Formula; Space group; Functional; Plasma energy [eV]
SnTi3O; Cmcm, no. 63; ML-r²SCAN; 2.88
Ag10Ga2ZnBa3; P-6m2, no. 187; ML-r²SCAN; 3.93